Estimated by a model fitted to DFT

compound; theory; remark; work of separation [J/m²]
tetragonal V₅Si₃(101) on top of cubic Ag(110); ML-estimated r2SCAN+rVV10; -; 2.28
corundum-type Ga₂O₃(112̄0) covered by Pd(111); ML-estimated r2SCAN+rVV10; this method failed a lab check: a work of adhesion's change between two substrates; 1.49